Machine-learning estimates, not calculations

[ML-predicted HSE06] 3C-SiC [F-43m], Pt on Si's site next to Se on Si's site (remark: shallow levels aren't counted): 0/-1 ionization level above the VBM = 2.2 eV
[estimated r2SCAN] ZnTe, interstitially diffusing Zr [0], zinc-blende: hopping barrier for long-range diffusion = 1.35 eV
[ML-predicted HSE06] polar orthorhombic HfO2, one W atom in place of a host Hf atom and substitutional Ta on the Hf site on neighbouring sites: binding energy (positive if they attract) (Ta_Hf(-2) + W_Hf(-3) → Ta_Hf–W_Hf(-5)) = 0.1 eV
[ML-HSE06] quartz-type GeO2, F occupying one O site as a nearest neighbour of Te occupying one O site: binding energy (positive if they attract) (Fermi level at mid-gap) = 0.76 eV
[ML-HSE06] diamond cubic Si [Fd-3m], interstitial oxygen paired with interstitial oxygen: fixed-charge binding energy (q = 0) = 0.64 eV
[ML-predicted r2SCAN] Al2O3 [R-3c], Mo migration by the interstitial mechanism, corundum, charge +6: long-range migration barrier = 4.9 eV
[ML-predicted r2SCAN] HfZrO4 [Pc], migration of interstitial Cu, ordered ferroelectric, charge 0: migration barrier = 1.02 eV
[ML-estimated HSE06] cubic Sc2O3, complex of substitutional Be on the Sc sublattice and Ge on the Sc site (remark: shallow levels aren't counted): position of the -2/-4 level above the VBM = 5.63 eV
[ML-estimated HSE06] wurtzite GaN [P63mc], nearest-neighbour configuration of substitutional O on the N site and the Mn interstitial: neutral binding energy = 0.26 eV
[ML-predicted HSE06] bixbyite In2O3 [Ia-3], W in place of one In atom paired with interstitial C (remark: shallow levels aren't counted): ε(+3/+2) referenced to the valence band edge = 1.85 eV
[ML-predicted HSE06] zinc-blende InP, Sc_In substitutional defect directly beside the Zn_In substitutional defect: binding energy (positive if they attract) (between neutral defects) = -0.01 eV
[ML-predicted HSE06] beta-Si3N4, nearest-neighbour configuration of the Mg_Si substitutional defect and S at a site normally held by N: binding energy for all-neutral constituents = 5.5 eV
[ML-predicted HSE06] monoclinic ZrO2 [P21/c], complex of a Ga_Zr substitution and an In atom occupying a Zr site: fixed-charge binding energy (q = 0) = 1.36 eV
[surrogate HSE06] beta-Ga2O3 [C2/m], La_Ga-Na_Ga pair: binding energy (positive if they attract) (Fermi level at mid-gap) = 0.19 eV
[surrogate HSE06] wurtzite ZnO, complex of a Sb atom occupying a Zn site and interstitial H: charge-neutral pair binding energy = 0.1 eV
[ML-estimated HSE06] zinc-blende ZnSe, Be occupying one Zn site and Li substituting for Zn side by side: charge-conserving binding energy for Be_Zn(0) + Li_Zn(-1) → Be_Zn–Li_Zn(-1) = 0.04 eV
[surrogate HSE06] α-quartz SiO2 [P3221], 1NN complex of Hf on the Si sublattice with one N atom in an interstitial position (remark: shallow levels aren't counted): transition level above valence band (+1/0) = 2.64 eV
[ML-estimated r2SCAN] InGaZnO4, B in interstitial configuration in the +1 charge state, ordered crystalline: migration energy = 1.28 eV
[ML-HSE06] In0.5Ga0.5As, with In and Ga in alternate (001) planes (the real alloy is mostly random), first-neighbour pair formed by substitutional Na on the In site and a vacant As site: reaction energy gain for Na_In(0) + v_As(+1) → Na_In–v_As(+1) = 1.14 eV
[estimated HSE06] zincblende SiGe [F-43m, no. 216], defect pair of vanadium replacing Ge and P replacing Ge, alloy in an ordered configuration (remark: shallow levels aren't counted): charge-state transition level (+2/0) referenced to the VBM = 0.2 eV
[surrogate r2SCAN] zinc-blende BAs, Be interstitial in charge state +2: long-range migration barrier = 1.11 eV
[estimated r2SCAN] TiC, vacancy-mediated Ni_C (V_C partner), rock-salt: migration barrier = 4.15 eV
[ML-predicted r2SCAN] Cu2O [Pn-3m], mobile interstitial Mo, q = +1, cuprite: migration barrier = 0.59 eV
[surrogate HSE06] h-BN [P63/mmc], C on B's site next to Y on B's site (remark: shallow levels aren't counted): ε(0/-1) above the valence band maximum = 4.84 eV